{"formula": "Ni3TeO6 (nickel orthotellurate)", "sg": "R3, No. 146", "xc": "ML-HSE06+D3", "estimated Eg [eV]": 3.50}
{"formula": "CsMn2I6", "sg": "P-31m, No. 162", "xc": "ML-HSE06", "estimated Eg [eV]": 0.00}
{"formula": "Rb2NaIn3Te6", "sg": "Fmmm, No. 69", "xc": "ML-HSE06", "estimated Eg [eV]": 1.64}
{"formula": "Fr5InS4", "sg": "P-42m, No. 111", "xc": "ML-HSE06", "estimated Eg [eV]": 2.55}